Output of a DFT surrogate for real and hypothetical materials.

With ML-r2SCAN+rVV10, we obtain for 2L-GeFe₂Te₃ (remark: this method failed a lab check) a work of separation of 0.336 J/m². With ML-r2SCAN+rVV10, we obtain for 2L-InAgS₃ (remark: this method failed a lab check) a work of separation of 0.388 J/m². Calculations on two-layer TiCl₃ (bulk space group 151) with ML-r2SCAN+rVV10 (remark: this method failed a lab check) yield a work of separation of 0.187 J/m². Calculations on 2L-Bi₃Te₄ with ML-r2SCAN+rVV10 (remark: this method failed a lab check) yield a work of separation of 0.332 J/m². Calculations on bilayer Cu3Te2O6I2 with ML-r2SCAN+rVV10 (remark: this method failed a lab check) yield a work of separation of 0.266 J/m². Calculations on 2L-AcOCl with ML-r2SCAN+rVV10 (remark: this method failed a lab check) yield a work of separation of 0.395 J/m². With ML-r2SCAN+rVV10, we obtain for 2L-CrPSe₃ (remark: this method failed a lab check) a work of separation of 0.287 J/m². With ML-r2SCAN+rVV10, we obtain for 2L-SnCPH₃O₃ (remark: this method failed a lab check) a work of separation of 0.205 J/m². Calculations on 2L-Sb₂Se₃ with ML-r2SCAN+rVV10 (remark: this method failed a lab check) yield a work of separation of 0.302 J/m². With ML-r2SCAN+rVV10, we obtain for 2L-Hf₃Cl₂ (remark: this method failed a lab check) a work of separation of 0.361 J/m². With ML-r2SCAN+rVV10, we obtain for 2L-Au₂Se₃O₁₀ (remark: this method failed a lab check) a work of separation of 0.396 J/m². With ML-r2SCAN+rVV10, we obtain for 2L-SiTeS (remark: this method failed a lab check) a work of separation of 0.237 J/m². With ML-r2SCAN+rVV10, we obtain for 2L-Nb₂GeTe₄ (remark: this method failed a lab check) a work of separation of 0.328 J/m². Calculations on 2L-CuInSb₂Se₆ with ML-r2SCAN+rVV10 (remark: this method failed a lab check) yield a work of separation of 0.342 J/m². With ML-r2SCAN+rVV10, we obtain for 2L-Nb₃TeI₇ (remark: this method failed a lab check) a work of separation of 0.259 J/m². Calculations on 2L-NiC₄N₂H₈O₄ with ML-r2SCAN+rVV10 (remark: this method failed a lab check) yield a work of separation of 0.549 J/m².